Estimated by a model fitted to DFT

estimated r2SCAN+rVV10 run on film of ErMg(111) on PbO(100) (remark: this method failed a lab check: work of separation) finished: work of separation = 1.4 J/m²
estimated r2SCAN+rVV10 run on film of HfTe2(0001) on Ca4Sb2O(001) (remark: this method failed a lab check: work of separation) finished: work of separation = 0.43 J/m²
estimated r2SCAN+rVV10 run on film of VP(10-10) on Co2Al9(001) finished: work of separation = 2.94 J/m²
estimated r2SCAN+rVV10 run on film of CoPt(101) on TaS3(10-2) finished: work of separation = 1.15 J/m²
estimated r2SCAN+rVV10 run on interface between Ti(0001) and Mo-terminated SrMoO3(001) (remark: this method has passed no lab check, and failed one on pairs that react) finished: work of separation = 4.1 J/m²
estimated r2SCAN+rVV10 run on film of CuAlS2(110) on MnTe(10-12) finished: work of separation = 0.5 J/m²
estimated r2SCAN+rVV10 run on film of Rh2P(100) on LaMg2(100) finished: work of separation = 3.96 J/m²
estimated r2SCAN+rVV10 run on film of K(110) on LaRu2(111) finished: work of separation = 0.72 J/m²